| Compound | Space group | Theory | Enthalpy of formation [eV per atom] |
|---|---|---|---|
| Lu4Ga2Pd2O13 | P1 | ML-r2SCAN | -2.5 |
| YRhIrB2 | I-4m2 | ML-r2SCAN | -0.8 |
| Cs6CaF8 | R-3 | ML-r2SCAN+rVV10 | -3.2 |
| WMo3C6 | P6_322 | ML-r2SCAN | 0.1 |